Machine-learning estimates, not calculations

2H-molybdenum disulfide, nearest-neighbor F_i–Ni_i pair
functional: ML-HSE06
remark: shallow levels aren't counted
transition level below conduction band (0/-1): 0.35 eV

ZnS (space group F-43m), Zr migration by the interstitial mechanism, zinc-blende, charge +2
functional: surrogate r2SCAN
migration barrier: 1.28 eV

CuAu-I ordered InGaAs2, nearest-neighbor C_As–Ge_Ga pair, ordered alloy
functional: ML-predicted HSE06
binding energy (positive if they attract) (between neutral defects): 1 eV

monoclinic ZrO2 (space group P21/c), Be on Zr's site next to Mg on Zr's site
functional: ML-estimated HSE06
remark: shallow levels aren't counted
transition level above valence band (-2/-4): 2.11 eV

β-gallium oxide, nearest-neighbor Ga_i–K_i pair
functional: ML-HSE06
binding energy (positive if they attract) (Ga_i(+3) + K_i(+1) → Ga_i–K_i(+4)): -0.89 eV

θ-alumina, nearest-neighbor P_Al–V_Al pair
functional: ML-predicted HSE06
binding energy (positive if they attract) (P_Al(+2) + v_Al(-1) → P_Al–v_Al(+1)): 1.31 eV

La2O3 (space group P-3m1), vanadium migration by the interstitial mechanism, hexagonal, charge +1
functional: ML-HSE06
migration barrier: 1.28 eV

C54 titanium disilicide (space group Fddd), V_Si-mediated Mn_Si diffusion
functional: ML-r2SCAN
migration barrier: 1.19 eV

GaAs (gallium arsenide), nearest-neighbor Sc_Ga–Fe_i pair
functional: ML-HSE06
binding energy (positive if they attract) (Fermi level at mid-gap): 0.17 eV

baddeleyite-type hafnium oxide, nearest-neighbor Ca_Hf–Ni_i pair
functional: surrogate HSE06
binding energy (positive if they attract) (between neutral defects): 4.64 eV

tetragonal SrTiO3 (space group I4/mcm), Cd on Sr's site next to Y on Sr's site
functional: surrogate HSE06
binding energy (positive if they attract) (Cd_Sr(0) + Y_Sr(+1) → Cd_Sr–Y_Sr(+1)): -0.1 eV

MgO (magnesium oxide), diffusion of interstitial N, net charge 0
functional: estimated HSE06
migration barrier: 1.67 eV